Crystal, Method, Remark, Result
GaN/Al0.6875Ga0.3125As0.6875Sb0.3125 on GaAs(001), ML-HSE06 + spin-orbit coupling, this method failed a lab check, conduction-band edge of Al0.6875Ga0.3125As0.6875Sb0.3125 above that of GaN 0.2 eV
In0.625Ga0.375P/In0.0625Ga0.9375As on AlAs0.5P0.5(001), ML-HSE06 + spin-orbit coupling, this method failed a lab check, conduction-band edge of In0.0625Ga0.9375As above that of In0.625Ga0.375P -0.1 eV
In0.0625Ga0.9375P/In0.4375Al0.1875Ga0.375As on AlP(001), ML-HSE06 + spin-orbit coupling, this method failed a lab check, conduction-band edge of In0.4375Al0.1875Ga0.375As above that of In0.0625Ga0.9375P -0.4 eV
In0.4375Al0.5625As0.875P0.125/AlAs0.75Sb0.25 heterojunction grown on InP(001), ML-HSE06 + spin-orbit coupling, this method failed a lab check, conduction-band edge of AlAs0.75Sb0.25 above that of In0.4375Al0.5625As0.875P0.125 0.1 eV
In0.5Al0.5As0.875P0.125/Hg0.375Mg0.625S0.8125Te0.1875 heterojunction grown on InP(001), ML-HSE06 + spin-orbit coupling, this method failed a lab check, conduction-band edge of Hg0.375Mg0.625S0.8125Te0.1875 above that of In0.5Al0.5As0.875P0.125 -0.4 eV
InP0.8125Sb0.1875/Al0.6875Ga0.3125As heterojunction grown on InP(001), ML-HSE06 + spin-orbit coupling, this method failed a lab check, conduction-band edge of Al0.6875Ga0.3125As above that of InP0.8125Sb0.1875 0.5 eV
In0.1875Al0.125Ga0.6875As/AlAs0.125P0.875 heterojunction grown on InP(001), ML-HSE06 + spin-orbit coupling, this method failed a lab check, conduction-band edge of AlAs0.125P0.875 above that of In0.1875Al0.125Ga0.6875As 0.1 eV
GaAs0.1875Sb0.8125/In0.6875Al0.3125As0.125P0.875 on InP(001), ML-HSE06 + spin-orbit coupling, this method failed a lab check, conduction-band edge of In0.6875Al0.3125As0.125P0.875 above that of GaAs0.1875Sb0.8125 0.0 eV
In0.5625Ga0.4375P/In0.3125Al0.6875As heterojunction grown on GaAs(001), ML-HSE06 + spin-orbit coupling, this method failed a lab check, conduction-band edge of In0.3125Al0.6875As above that of In0.5625Ga0.4375P 0.1 eV
Al0.5625Ga0.4375As/aluminum arsenide heterojunction grown on GaAs(110), ML-HSE06 + spin-orbit coupling, this method failed a lab check, conduction-band edge of AlAs above that of Al0.5625Ga0.4375As -0.2 eV
Al0.125Ga0.875N/Mg0.25Zn0.75O on AlN(0001), ML-HSE06 + spin-orbit coupling, this method failed a lab check, conduction-band edge of Mg0.25Zn0.75O above that of Al0.125Ga0.875N -0.2 eV
cadmium selenide/Hg0.6875Cd0.3125Te heterojunction grown on InP(001), ML-HSE06 + spin-orbit coupling, this method failed a lab check, conduction-band edge of Hg0.6875Cd0.3125Te above that of CdSe -0.1 eV